Machine-learning estimates for materials that may not exist (not calculations).

With ML-r2SCAN+U shifted to the HSE06 gap, we obtain for CrS(SH) [#31] an Abbe number (νd) of 7.7. With ML-r2SCAN+SOC, we obtain for TlBa2AcF8 [I-4m2] a linear spin-splitting coefficient for holes of 0.0886 eV Å. With ML-r2SCAN, we obtain for C6H24F4O8 [#2] a band gap Eg neglecting spin-orbit coupling (r2SCAN) of 6.35 eV. With ML-r2SCAN+SOC, we obtain for K2LiCaBr5 [Cmc21] an energy separation of the spin-split valence bands of 0.79 meV. Calculations on Ni30MnCrO32 [#47] with ML-r2SCAN+U yield a spacing between the uppermost valence band and the next one of like spin of 0.160 eV. Calculations on Ag3NbSe3S [R3m] (at 300 K) with ML-r2SCAN+rVV10 yield a lattice heat diffusivity of 1.31 mm²/s. Calculations on ScCuS3 [#14] with ML-r2SCAN yield a gap to the next-higher conduction band of 0.06 eV. With ML-r2SCAN+rVV10, we obtain for Ba3V2S7 [P63] an incompressibility K of 39 GPa. With ML-PBEsol+U, we obtain for CrPS4 [#63] a sub-gap reflectivity R of 0.216. With ML-r2SCAN, we obtain for MgZn5Ir3PdPtRh [#187] a 450 nm reflectance of 53.3 %. Calculations on Mg2RhPt [P4/mmm] with ML-r2SCAN yield a CIELAB lightness L* of 84.1. With ML-r2SCAN, we obtain for MnCo3Ge2 [Pmma] a magnitude of the spin polarisation of the Fermi-level density of states of 6.6 %.